Li$_2$CdSnS$_4$ (lithium cadmium tin sulfide) (space group Pc) | ML-r2SCAN and HSE06 | largest longitudinal e: 0.34 C/m²